{"formula": "PbSnO3/BaTiO3 heterojunction, pseudomorphic on KTa0.25Sb0.75O3(001)", "xc": "an ML model of a dielectric-dependent hybrid with spin–orbit coupling", "remark": "this method failed a lab check", "electron barrier from PbSnO3 into BaTiO3 [eV]": -0.23}
{"formula": "dibismuth triselenide (Bi2Se3)", "sg": "C2/m, no. 12", "case": "H_i", "xc": "ML-r2SCAN+rVV10 with HSE06 band edges", "remark": "further charges may be stable", "(1+/0) CTL above the VBM [eV]": 0.81}
{"formula": "V6ZrAu intermetallic", "sg": "Pm-3, no. 200", "case": "(100) slab", "xc": "ML-r²SCAN", "surface energy γ [J/m^2]": 2.17}
{"formula": "Sr2VN3", "sg": "C2/c", "case": "(010) surface", "xc": "ML-r2SCAN+rVV10", "ionization potential [eV]": 2.43}
{"formula": "K4Nb2S11", "sg": "Cm", "xc": "ML-r²SCAN", "r2SCAN electronic dielectric constant": 4.50}
{"formula": "Ba3LaAs3", "sg": "P21/c", "case": "(001) surface", "xc": "an ML model of the study of adsorption in HSE06+D4 (starting from r2SCAN's structures)", "ΔE_ads of H (HSE06-D4) [eV]": 0.21}
{"formula": "SnS monolayer supported on VTe2", "xc": "ML-r2SCAN+rVV10 with HSE06 band edges", "remark": "this method failed a lab check", "Ec − EF at the interface [eV]": 1.61}
{"formula": "Pm-3m ErMg (111) on F-43m AlSb (110)", "xc": "ML-r2SCAN+rVV10 with HSE06 band edges", "remark": "this method failed a lab check; 4f levels left out", "Ec − EF at the interface [eV]": 0.86}
{"formula": "C9H10AgClN6O4", "sg": "P-1, no. 2", "xc": "ML-r2SCAN+rVV10", "modulus of rigidity (G) [GPa]": 6.9}
{"formula": "Zr4Sc2Cr3P9O33", "sg": "P21/c", "case": "(011) surface, from the bulk band edges", "xc": "ML-r2SCAN+U", "ionization potential [eV]": 4.73}
{"formula": "As3SbSi2Zn2", "sg": "C2, no. 5", "case": "Cr_Zn", "xc": "ML-HSE06", "remark": "further charges may be stable", "(1+/0) CTL above the VBM [eV]": 0.06}
{"formula": "ZnxCd1−xTe (x = 0.1875)/HgxMg1−xTe (x = 0.625) heterojunction, pseudomorphic on CdTe(110)", "xc": "ML-HSE06 with spin–orbit coupling", "remark": "this method failed a lab check", "electron barrier from Zn0.1875Cd0.8125Te into Hg0.625Mg0.375Te [eV]": -0.45}
{"formula": "film of LaPd5 on InGaAs2 (110)", "xc": "ML-r2SCAN with HSE06 band edges", "remark": "this method failed a lab check", "Ec − EF at the interface [eV]": -0.01}
{"formula": "AgMgPO4", "sg": "Pnma", "case": "Ag and Mg on each other's sites, charge: 0", "xc": "ML-r²SCAN", "formation energy of a close antisite pair [eV]": 1.10}
{"formula": "Fm-3m Ag (111) on R-3m UO2F2 (0001)", "xc": "ML-r2SCAN+rVV10 with HSE06 band edges", "remark": "this method failed a lab check", "Ec − EF at the interface [eV]": 0.82}
{"formula": "niobium boride (Nb5B6)", "sg": "Cmmm, no. 65", "xc": "ML-r2SCAN, quasi-harmonic to first order", "αV/3 at room temperature (r2SCAN) [×10⁻⁶ K⁻¹]": 5.1}
{"formula": "V2RhPt5 intermetallic", "sg": "Amm2, no. 38", "xc": "ML-r²SCAN", "compression modulus [GPa]": 258}
{"formula": "non-crystalline Ge13Sb12Te35Se40", "xc": "ML-r2SCAN+D3", "remark": "a learned potential made the glass", "estimated Eg excluding tail states [eV]": 1.23}
{"formula": "film of RhSi on CdSe (10-10)", "xc": "ML-r2SCAN with HSE06 band edges", "remark": "this method failed a lab check", "Ec − EF at the interface [eV]": 0.03}
{"formula": "LaInO3/KTaO3 on KTaO3(001)", "xc": "an ML model of a dielectric-dependent hybrid with spin–orbit coupling", "remark": "this method failed a lab check", "hole barrier from LaInO3 into KTaO3 [eV]": 0.29}
{"formula": "CaMg2Bi2 intermetallic", "sg": "P-3m1, no. 164", "case": "Mg_Ca, growth conditions most conducive to defect formation", "xc": "ML-r2SCAN+rVV10 with HSE06 band edges", "remark": "further charges may be stable", "ΔHf (EF = E_VBM + Eg/2) [eV]": 0.16}
{"formula": "Mn4Fe3 intermetallic", "sg": "I4/mmm, no. 139", "case": "neutral Vac_Fe, Fe-rich limit", "xc": "ML-r²SCAN", "energy of formation [eV]": 1.62}
{"formula": "KZr2UTl3Cu6O13", "sg": "Cm", "xc": "ML-r²SCAN", "average linear thermal expansion coefficient at room temperature [×10⁻⁶ K⁻¹]": 8.6}
{"formula": "titanium platinum germanide (TiPtGe)", "sg": "F-43m, no. 216", "case": "Vac_Ge", "xc": "ML-r2SCAN with HSE06 band edges", "remark": "further charges may be stable", "(1+/0) CTL above the VBM [eV]": 0.46}